Surrogate-model predictions

| crystal | symmetry | case | theory | remark | result |
|---|---|---|---|---|---|
| SiC | P63mc | Co migration by the interstitial mechanism, 4H, charge 0 | ML-estimated r²SCAN | - | migration barrier 1.58 eV |
| monoclinic HfO2 | P2_1/c | N_O–K_i pair | ML-predicted HSE06 | shallow levels aren't counted | (0/+2) level relative to the valence band maximum 1.51 eV |